Approximate values: calculated results with some random noise added.

The upper bound on the migration barrier (in all three dimensions) for Pt interstitial migration in monoclinic ZrO2 (P2_1/c, monoclinic, neutral) (remark: The lowest form's or the saddle's largest moves, in the smaller cell and then in HSE06, add up to over 0.8 Å, so HSE06's value is less sure), according to approximate r²SCAN, is about 2.5 eV.
The approximate r²SCAN data give the segregation energy (from the interior of Ge) for Pb in place of Ge or Si at the interface of Ge on Si(111) (1.95×10¹⁴ per cm²) as -0.1 eV.
Applied to Mn migration by the interstitial mechanism in LaAlO3 (R-3c, rhombohedral, charge 0, unpaired electrons: 1), approximate r²SCAN gives the migration barrier (along [1 2 -1]) as 2.02 eV.
In this work, the binding energy (positive if they attract) (Ca_Ga(0) + Fe_Ga(+1) → Ca_Ga–Fe_Ga(+1)) for the Ca–Fe complex (Ca_Ga–Fe_Ga) in monoclinic Ga2O3 at the approximate r²SCAN level is 1.0 eV.
Within approximate HSE06, the energy relative to the main interface site (in place of As, in the first atomic layer of GaAs) for C_As or C_P at the In0.5Ga0.5P/GaAs(001) interface (1.56×10¹⁴ cm⁻²) comes to -0.02 eV.
With exchange and correlation described by approximate HSE06, the transition level below conduction band (+2/+1) for N on O's site next to a vacancy of O in beta-Ga2O3 (C2/m) is 2.2 eV.
